Machine-learning estimates, not calculations

At the ML-HSE06 level, a Co atom at an interstitial site next to a F atom at an interstitial site in monoclinic HfO2 shows a stabilization energy of the pair in Co_i(+3) + F_i(-1) → Co_i–F_i(+2) of 1.16 eV.

At the ML-predicted HSE06 level, a single Be atom replacing Si paired with Sn on the Si sublattice at nearest-neighbour distance in 4H-SiC (remark: shallow levels aren't counted) shows a 0/-1 level below the conduction band minimum of 2.7 eV.